Machine-learning estimates, not calculations

estimated HSE06 predicts that Be on Si's site next to vanadium (V, which isn't a vacancy) on Si's site in 4H-SiC (P63mc) (remark: shallow levels aren't counted) has a transition level above valence band (-2/-3) of 3.12 eV. surrogate HSE06 predicts that Sb_Si-Ag_Si in diamond cubic Si (Fd-3m) (remark: shallow levels aren't counted) has a transition level above valence band (0/-1) of 0.79 eV.